Approximate values: calculated results with some random noise added.

The approximate DFT-HSE06 number for the segregation energy from bulk In0.5Ga0.5As of substitutional Cd on the Al, Ga or In site at the In0.5Al0.5As/In0.5Ga0.5As(001) heterointerface (1.44×10¹⁴/cm²) is about 0.0 eV.
Method: approximate DFT-HSE06; property: segregation energy from bulk GaN; structure: Te replacing N at the interface between AlN and the GaN(0001) substrate (2.85×10¹⁴/cm²); value: -0.06 eV.
Based on approximate DFT-HSE06, the segregation energy from bulk Si0.75Ge0.25 for Sn in place of Ge or Si at the interface of Si0.75Ge0.25 on Si(110) (1.19×10¹⁴ per cm²) (remark: the alloy is an ordered stand-in) is estimated at 0.0 eV.
[approximate DFT-r2SCAN] The interface segregation energy E_seg with respect to bulk Ge for substitutional As on Ge or Si sites at the Si0.5Ge0.5/Ge(001) interface (0.78×10¹⁴/cm²) (remark: the alloy is an ordered stand-in) is about -0.11 eV.
Within approximate DFT-r2SCAN, the segregation energy from bulk Si0.25Ge0.75 for substitutional Sb on Ge or Si sites at the Ge/Si0.25Ge0.75(001) interface (0.79×10¹⁴/cm²) (remark: the alloy is an ordered stand-in) comes to about -0.03 eV.
In approximate DFT-r2SCAN, the segregation energy from bulk AlAs associated with In in place of Al or Ga at the interface of AlAs on GaAs(001) (0.78×10¹⁴ per cm²) is about 0.0 eV.
When substitutional N on Ge or Si sites at the Si0.5Ge0.5/Ge(001) interface (1.55×10¹⁴/cm²) (remark: another sort of site lies lower; the alloy is an ordered stand-in) is treated with approximate DFT-HSE06, the interface segregation energy E_seg with respect to bulk Ge is about -0.52 eV.
Evaluating the segregation energy from bulk Si0.25Ge0.75 for substitutional As on Ge or Si sites at the Ge/Si0.25Ge0.75(001) interface (1.59×10¹⁴/cm²) (remark: the alloy is an ordered stand-in) with approximate DFT-HSE06 gives 0.06 eV.
With the approximate DFT-r2SCAN functional, the segregation energy from bulk Al0.25Ga0.75N for germanium sitting on aluminum or gallium sites where the Al0.25Ga0.75N layer meets the underlying GaN(0001) (2.85×10¹⁴/cm²) works out to about -0.07 eV.
The value we adopt for the approximate DFT-HSE06 interface segregation energy E_seg with respect to bulk Ge of Li_i at the GaAs/Ge(110) heterointerface (1.46×10¹⁴/cm²) is 0.02 eV.
In the approximate DFT-r2SCAN description of tellurium sitting on arsenic or phosphorus sites where the In0.5Al0.5As layer meets the underlying InP(001) (1.43×10¹⁴/cm²), the segregation energy from bulk InP is about 0.0 eV.
If you need the segregation energy from bulk Si0.5Ge0.5 for Zn in place of Ge or Si at the interface of Si0.5Ge0.5 on Ge(001) (1.55×10¹⁴ per cm²) (remark: the alloy is an ordered stand-in), approximate DFT-r2SCAN gives about -0.34 eV.
